Estimates for ideal, clean interfaces

Within ML-predicted r2SCAN+rVV10, cubic AuZn(100) on cuprite Cu₂O(111) (remark: this method failed a lab check: work of separation) is found to have a work per unit area to separate the interface into two free surfaces of 2 J m⁻².

Within ML-predicted r2SCAN+rVV10, R-3m RbPrSe2(10-11) on R-3m RbNdSe2(10-11) is found to have a work per unit area to separate the interface into two free surfaces of 0.9 J m⁻².

Im-3m Li(100) on P21/m Zn3Mo2O9(10-2) was studied in ML-predicted r2SCAN+rVV10 (remark: this method failed a lab check: work of separation), where its work per unit area to separate the interface into two free surfaces equals 1.7 J m⁻².

Within ML-predicted r2SCAN+rVV10, cubic VH₂(111) on trigonal PtS₂(0001) (remark: this method failed a lab check: work of separation) is found to have a work per unit area to separate the interface into two free surfaces of 1 J m⁻².

Within ML-predicted r2SCAN+rVV10, hexagonal ZrB₂(101̄1) on hexagonal close-packed Lu(0001) is found to have a work per unit area to separate the interface into two free surfaces of 3.3 J m⁻².

Within ML-predicted r2SCAN+rVV10, cubic YP(100) on rhombohedral LaCuO₂(011̄2) (remark: this method failed a lab check: work of separation) is found to have a work per unit area to separate the interface into two free surfaces of 1.1 J m⁻².

P-6m2 TaN(10-10) on I-4 Cu2ZnSnSe4(100) was studied in ML-predicted r2SCAN+rVV10 (remark: this method failed a lab check: work of separation), where its work per unit area to separate the interface into two free surfaces equals 1 J m⁻².

Within ML-predicted r2SCAN+rVV10, tetragonal TaRu(101) on tetragonal Hf₃Ge₂(110) is found to have a work per unit area to separate the interface into two free surfaces of 4.2 J m⁻².

Within ML-predicted r2SCAN+rVV10, Fm-3m LaSe(100) on I-42d CuPN2(101) (remark: this method failed a lab check: work of separation) is found to have a work per unit area to separate the interface into two free surfaces of 2.9 J m⁻².

Pm-3m NdB6(111) on R-3m PdCoO2(0001) was studied in ML-predicted r2SCAN+rVV10, where its work per unit area to separate the interface into two free surfaces equals 4.4 J m⁻².

H-phase Ti₂AlN(101̄0) on cubic Fe(100) was studied in ML-predicted r2SCAN+rVV10, where its work per unit area to separate the interface into two free surfaces equals 2.9 J m⁻².

Within ML-predicted r2SCAN+rVV10, I4/mmm Pt2Si(112) on Fm-3m SrS(100) (remark: this method failed a lab check: work of separation) is found to have a work per unit area to separate the interface into two free surfaces of 1 J m⁻².